Estimates for ideal, clean interfaces

Compound & Functional & W$_{sep}$ [J/m²] \\
\hline
Ba$_4$As$_2$O(001) with a polar orthorhombic ZrO$_2$(100) overlayer & ML-r2SCAN+rVV10 & 1.09 \\